Estimates from a network trained on simulations for possibly hypothetical materials (not simulated directly):

| crystal | space group | case | functional | remark | result |
|---|---|---|---|---|---|
| Co₄CuGa₅ intermetallic | P4/mmm | - | ML-r²SCAN | - | plasma frequency 4.12 eV |
| PtSbP | P213 | - | ML-HSE06+D3 | - | optical permittivity ε_opt 22.0 |
| Ge₀.₉₃Mg₀.₀₇OxNy glass (N/(N+O) = 0.1) | - | - | ML-r²SCAN | a learned potential made the glass | formation energy -1.97 eV per atom |
| Cu₂GeMnS₄ | I4̄2m | Cu–Mn antisite pair, charge: 0 | ML-r²SCAN | - | energy cost of swapping two nearby atoms 0.26 eV |
| La₄FeGa₃O₁₂ (lanthanum iron gallium oxide) | P1̄ | (011̄) slab, from the bulk band edges | ML-r2SCAN+U | - | ionization potential (IP) 6.20 eV |
| C-terminated antiperovskite-type Ti₃AlC(001)/Pb(111) interface | - | - | ML-r2SCAN+rVV10 | this method failed a lab check | work of separation (WoS) 1.49 J m⁻² |
| amorphous Al52Si32Sc16 oxide | - | - | ML-HSE06 | a learned potential made the glass | estimated band gap (tail states included) 5.57 eV |
| IrAu2In | Pmmn | - | ML-HSE06 | - | estimated band-gap energy 0.00 eV |
| Ba₄PdTi₂O₁₀ (barium palladium titanium oxide) | Cmce | (010) slab, from the bulk band edges | ML-r²SCAN | - | ionization potential (IP) 3.66 eV |
| C₁₁KO₈Ta₃Ti₁₃ | P3m1 | - | ML-r²SCAN | - | ΔHf -1.76 eV per atom |
| BaAgSi3 | I4mm | - | ML-r²SCAN | - | plasma frequency 4.89 eV |
| ZrCu7As2 | I4/mmm | - | ML-r²SCAN | - | plasma frequency 4.19 eV |
| potassium plumbate (K₂PbO₃) | P6₃/mcm | (0001) slab | ML-r²SCAN | - | ionization potential (IP) 2.38 eV |
| YZnGa₅ intermetallic | P4/mmm | - | ML-r²SCAN | - | rigidity modulus 25.3 GPa |
| Cu(111) contact to MgI₂(0001) | - | - | ML-r2SCAN+rVV10 with HSE06 band edges | this method failed a lab check | ΦBn 1.19 eV |
| Rb2KVF6 | P-1 | - | ML-r2SCAN+U | without LO-TO splitting | highest optical phonon frequency at Γ 533 1/cm |
| Si(001) covered by HfNi₂Si₂, with H segregation | - | - | ML-r2SCAN with HSE06 band edges | this method failed a lab check | ΦBn 0.51 eV |
| GeMnO₆Ti₂ | R3 | - | ML-r2SCAN+U | - | effective mass of electrons 6.5 m_e |
| magnesium thiogallate (MgGa₂S₄) | P2₁2₁2₁ | temperature: 300 | ML-r2SCAN+rVV10 | - | average LTC at room temperature excluding isotope scattering, from r2SCAN Boltzmann transport calculations 7.2 W/m·K |
| F₅Fe₂H₃N₃Se₂ | C2/c | - | ML-r2SCAN+U and HSE06 | - | static dielectric constant κ 8.0 |
| In0.1875Al0.0625Ga0.75Sb/InAs on InP(001) | - | - | ML-HSE06 + spin-orbit coupling | this method failed a lab check | valence-band edge of the first layer above that of the second layer 0.77 eV |
| InWN₃ (indium tungsten nitride) | Pna2₁ | W vacancy | ML-DD-RSH-CAM | further charges may be stable | trap level Et − Ev (+/0) 1.73 eV |
| PbMg₃₁Zn₈O₄₀ (lead magnesium zinc oxide) | I4/m | Mg vacancy | ML-HSE06 | further charges may be stable | trap level Et − Ev (+/0) 0.04 eV |
| AlGaN₂(101̄0) covered by YRh | - | - | ML-r2SCAN with HSE06 band edges | this method failed a lab check | ΦBn 1.71 eV |